Predictions of a model fitted to DFT for real and hypothetical materials (not calculations):

non-crystalline SbPSe (atomic ratio Sb:P:Se = 13:46:41) / ML-r²SCAN+rVV10 (remark: a learned potential made the glass) / density: 4.0 g/cm³
amorphous Zr50Ga32Ti18 oxide / ML-r²SCAN+rVV10 (remark: a learned potential made the glass) / formation energy: -3.1 eV/atom
LaGdHf2As2O12 [I4/mmm, No. 139] / ML-r²SCAN+rVV10 / bulk modulus: 193 GPa
film of ZrNi on ZnO (0001) / ML-r²SCAN with HSE06 band edges (remark: this method failed a lab check) / electron barrier: -0.6 eV
InGa2As3 [Pmn21, No. 31], (010) facet / ML-RPBE / adsorption energy of S by RPBE: 0.2 eV
Fr2RbBr3 [P-3m1, No. 164] / ML-r²SCAN+rVV10 / mean electron mass: 0.4 electron masses
MgZrF6 [Cmme, No. 67], Zr interstitial / ML-r²SCAN with HSE06 band edges (remark: further charges may be stable) / transition level above valence band (+1/0): 7.5 eV
SrCaScYO6 [Pc, No. 7] / ML-HSE06, on the structure from r²SCANh / electronic permittivity in HSE06: 3.8